Output of a DFT surrogate (not simulated directly)

We ran ML-r²SCAN on Nd2P4H4C5N12 (P21, #4) (evaluated at temperature T = 300 K) and found that its isochoric heat capacity is 1.82 MJ/(m³ K).

We ran ML-r2SCAN+rVV10 on SrCa5S6 (C2/m) (at 300 K) and found that its isochoric heat capacity is 1.62 MJ/(m³ K).

We ran ML-r2SCAN+U on F5PaSn (C2/c, #15) (evaluated at temperature T = 300 K) and found that its isochoric heat capacity is 2.02 MJ/(m³ K).

When BaMoO4 (Pnma) (at 300 K) is calculated with ML-r²SCAN, the isochoric heat capacity is 1.87 MJ/(m³ K).